{"compound": "Nb₂Ni₂Ru", "space_group": "P4/mbm, #127", "method": "ML-r2SCAN", "formation energy per atom [eV/atom]": -0.26}
{"compound": "NiSi/GaN (101̄0) interface", "method": "ML-r2SCAN with HSE06 band edges", "remark": "this method failed a lab check", "Φ_Bn [eV]": 0.79}
{"compound": "non-crystalline La₀.₅₂Al₀.₄₈O₀.₉₁N₀.₃₉", "method": "ML-r2SCAN+rVV10", "remark": "a learned potential made the glass", "material density [g/cm³]": 5.10}
{"compound": "amorphous Ag47La37Ge16 oxide", "method": "ML-r2SCAN+rVV10", "remark": "a learned potential made the glass", "material density [g/cm³]": 6.57}
{"compound": "V₂MnBi", "space_group": "P6₃/mmc, #194", "method": "ML-r2SCAN, from the Fermi surface", "average plasma frequency [eV]": 2.61}
{"compound": "GaPO₄ (gallium phosphate)", "space_group": "I4₁/a, #88", "system": "(101)-oriented surface, from the bulk band edges", "method": "ML-r2SCAN", "E_vac − E_VBM [eV]": 8.75}
{"compound": "Hf4FeLi5", "space_group": "P-3m1", "method": "ML-r2SCAN", "formation energy per atom [eV/atom]": 0.11}
{"compound": "non-crystalline HfO₂–SiO₂–WO₃–Y₂O₃ (36.8 mol% HfO₂, 36.8 mol% SiO₂, 18.4 mol% WO₃, 8.1 mol% Y₂O₃)", "method": "ML-r2SCAN+rVV10", "remark": "a learned potential made the glass", "material density [g/cm³]": 5.67}
{"compound": "YMnSeO₆", "space_group": "C2/c, #15", "method": "ML-HSE06", "ion-clamped dielectric constant": 4.06}
{"compound": "Y₂ThRu₂", "space_group": "C2/c, #15", "system": "Y vacancy (V(Y)) diffusion, path: the easiest", "method": "ML-r2SCAN on a learned potential's paths", "diffusion energy barrier [eV]": 0.97}
{"compound": "La3Hf16ThNb4C16", "space_group": "Amm2", "method": "ML-PBEsol", "formation energy per atom [eV/atom]": -0.68}
{"compound": "Sr₂GaBiSb", "space_group": "Pmmn, #59", "method": "ML-HSE06", "estimated energy gap [eV]": 0.00}
{"compound": "Ti₅In₃Te₃Pt₁₄Rh₃", "space_group": "Pm, #6", "method": "ML-r2SCAN", "rigidity modulus [GPa]": 51}
{"compound": "Cd₆ZrO₈", "space_group": "Fm3̄m, #225", "system": "pair of Cd_Zr and Zr_Cd antisite defects, charge: 0", "method": "ML-r2SCAN", "formation energy of a close antisite pair [eV]": 1.22}
{"compound": "CaAl₄S₇", "space_group": "Pmn2₁, #31", "system": "I on the S site, under the most favorable growth conditions for the defect", "method": "ML-r2SCAN with HSE06 band edges", "remark": "further charges may be stable", "formation energy (E_F = E_g/2) [eV]": 0.90}
{"compound": "Sr₁₀O(AsO₄)₆", "space_group": "P6̄, #174", "system": "(101̄0)-oriented surface", "method": "ML-r2SCAN", "surface formation energy [J/m^2]": 0.72}
{"compound": "BaCa₃Be₂CoRh₆", "space_group": "Pbam, #55", "method": "ML-r2SCAN", "formation energy per atom [eV/atom]": -0.36}
{"compound": "La₂O₂Te (lanthanum oxytelluride)", "space_group": "P3̄m1, #164", "method": "ML-r2SCAN", "remark": "without LO-TO splitting", "ω_max(Γ) [cm-1]": 380}
{"compound": "CaO (001)–Au (001) interface", "method": "ML-r2SCAN+rVV10", "remark": "this method failed a lab check", "interfacial cleavage energy [J/m^2]": 0.87}
{"compound": "tetragonal ZnF₂ (110)/polar orthorhombic ZrO₂ (100) heterojunction, coincidence cell 2", "method": "ML-r2SCAN+rVV10 with HSE06 band edges", "valence-band offset (film minus the substrate) [eV]": -0.97}
{"compound": "Ac₄Al₃RhO₁₂", "space_group": "Im3̄m, #229", "method": "ML-r2SCAN, quasi-harmonic to first order", "r2SCAN-calculated average linear thermal expansivity at T = 300 K [ppm/K]": 9.0}
{"compound": "RuAl/SiGe (100) interface", "method": "ML-r2SCAN", "interface energy per unit area [J/m^2]": 0.51}
{"compound": "P4/nmm BaHCl(001) on Fm-3m CrN(100)", "method": "ML-r2SCAN+rVV10 with HSE06 band edges", "valence-band offset (film minus the substrate) [eV]": -2.04}
{"compound": "GaAl2BN4", "space_group": "P42/mmc", "method": "ML-r2SCAN", "bulk modulus [GPa]": 223}
{"compound": "SrCuMg(PO₄)₂", "space_group": "P1̄, #2", "method": "ML-r2SCAN+U", "formation energy per atom [eV/atom]": -2.67}
{"compound": "Ga4SnO7", "space_group": "Pmn21", "system": "interstitial Sn", "method": "ML-r2SCAN with HSE06 band edges", "remark": "further charges may be stable", "(+/0) CTL above the VBM [eV]": 2.65}
{"compound": "interface of InₓGa₁₋ₓSb (x = 0.1875) with InAs₁₋ₓPₓ (x = 0.875), strained to InAs (110)", "method": "ML-HSE06 + spin-orbit coupling", "remark": "this method failed a lab check", "conduction-band offset (second layer minus the first layer) [eV]": -0.61}
{"compound": "FrEuPS₄", "space_group": "P2₁/m, #11", "system": "(101̄)-oriented surface, from the bulk band edges", "method": "ML-HSE06", "E_vac − E_VBM [eV]": 4.07}
{"compound": "KSbO3/Sr0.5Ca0.5Zr0.5Hf0.5O3 on AgTaO3(001)", "method": "an ML model of a dielectric-dependent hybrid + spin-orbit coupling", "remark": "this method failed a lab check", "valence-band offset (first layer minus the second layer) [eV]": -0.14}
{"compound": "Ra2HgGe2O7", "space_group": "P-421m", "system": "(201) surface", "method": "an ML model of the study of adsorption in HSE06 (starting from r2SCAN's structures)", "H₂O adsorption energy (HSE06) [eV]": -0.94}
{"compound": "BaB₄As₂O₁₂", "space_group": "I4/m, #87", "system": "at T = 300 K", "method": "ML-r2SCAN", "isotopically pure lattice thermal conductivity [W/(m K)]": 5.7}
{"compound": "VSe₄I (2L)", "method": "ML-r2SCAN+rVV10", "remark": "this method failed a lab check", "reversible work of separation per unit interface area [J/m^2]": 0.274}